Machine-learning estimates, not calculations

α-Al2O3, nearest-neighbor pair of a Zn_Al substitution and Sb in place of one Al atom | ML-predicted HSE06 | binding energy at E_F = mid-gap 1.11 eV
monoclinic Ga2O3, Na replacing a Ga atom paired with a V_Ga vacancy | ML-predicted HSE06 | Fermi-level-dependent binding energy at mid-gap 0.28 eV
low quartz (SiO2), Cu at an interstitial site directly beside Sb at a site normally held by Si | ML-estimated HSE06 | neutral-state association energy 3.88 eV
diamond-cubic Ge (Fd-3m), S_Ge-Te_Ge complex | ML-HSE06 (remark: shallow levels aren't counted) | energy of the +2/0 transition above the valence band top 0.65 eV